Surrogate-model predictions

With ML-HSE06, we obtain for phosphorus at the oxygen position complexed with a lithium interstitial (P$_{\mathrm{O}}$–Li$_{\mathrm{i}}$) in monoclinic hafnium(IV) oxide a binding energy (positive if they attract) (P_O(+7) + Li_i(+1) → P_O–Li_i(+8)) of -1.01 eV. With ML-HSE06, we obtain for carbon at the oxygen position complexed with a nitrogen interstitial (C$_{\mathrm{O}}$–N$_{\mathrm{i}}$) in theta-aluminum(III) oxide a binding energy (positive if they attract) (between neutral defects) of 2.29 eV. With ML-predicted HSE06, we obtain for arsenic at the nitrogen position complexed with selenium at the nitrogen position (AsN–SeN) in gallium mononitride a binding energy (positive if they attract) (As_N(+1) + Se_N(+1) → As_N–Se_N(+2)) of -0.12 eV. Calculations on F on O's site next to K on Si's site in α-quartz SiO2 (space group P3221) with ML-estimated HSE06 (remark: shallow levels aren't counted) yield a transition level above valence band (0/-1) of 2.29 eV. Calculations on beryllium at the aluminum position complexed with silicon at the nitrogen position (BeAl–SiN) in aluminium nitride with estimated HSE06 (remark: shallow levels aren't counted) yield a transition level above valence band (+2/+1) of 1.82 eV. Calculations on As migration by the interstitial mechanism in MgO (space group Fm-3m) (rock-salt, charge +1) with ML-predicted r2SCAN yield a migration barrier of 1.08 eV. Calculations on C on Si's site next to interstitial vanadium (V, which isn't a vacancy) in diamond cubic Si (space group Fd-3m) with estimated HSE06 yield a binding energy (positive if they attract) (C_Si(0) + vanadium_i(+2) → C_Si–vanadium_i(+2)) of -0.03 eV. With ML-HSE06, we obtain for arsenic at the oxygen position complexed with chlorine at the oxygen position (AsO–ClO) in monoclinic gallium sesquioxide a binding energy (positive if they attract) (As_O(-1) + Cl_O(+1) → As_O–Cl_O(0)) of 0.51 eV. Calculations on iron at the boron position complexed with silicon at the nitrogen position (FeB–SiN) in boron nitride (space group F-43m) with ML-predicted HSE06 (remark: shallow levels aren't counted) yield a transition level below conduction band (0/-1) of 2.6 eV. Calculations on antimony at the silicon position complexed with a copper interstitial (Sb$_{\mathrm{Si}}$–Cu$_{\mathrm{i}}$) in zinc-blende Si$_{0.5}$Ge$_{0.5}$ (ordered alloy phase) with ML-predicted HSE06 yield a binding energy (positive if they attract) (Sb_Si(+1) + Cu_i(-1) → Sb_Si–Cu_i(0)) of 0.53 eV. Calculations on iron at the gallium position complexed with the indium vacancy (FeGa–VIn) in CuAu-I ordered In$_{0.5}$Ga$_{0.5}$As (ordered alloy phase) with ML-HSE06 yield a binding energy (positive if they attract) (Fermi level at mid-gap) of 0.25 eV. Calculations on La on Si's site next to Mo on Si's site in Si2N2O (space group Cmc21) with ML-predicted HSE06 (remark: shallow levels aren't counted) yield a transition level above valence band (+2/+1) of 0.57 eV. Calculations on Al on C's site next to Zr on C's site in C (space group Fd-3m) with estimated HSE06 yield a binding energy (positive if they attract) (Al_C(+1) + Zr_C(+1) → Al_C–Zr_C(+2)) of 3.23 eV. With estimated HSE06, we obtain for Te migration by the interstitial mechanism in HfZrO4 (space group Pc) (ordered ferroelectric, charge +6) a migration barrier of 2.79 eV. Calculations on beryllium at the silicon position complexed with germanium at the silicon position (BeSi–GeSi) in 3C-carborundum (space group F-43m) with ML-HSE06 yield a binding energy (positive if they attract) (Fermi level at mid-gap) of -0.03 eV. Calculations on chlorine at the oxygen position complexed with lutetium at the beryllium position (ClO–LuBe) in wurtzite beryllium monoxide with ML-estimated HSE06 (remark: shallow levels aren't counted) yield a transition level below conduction band (0/-2) of 1.09 eV.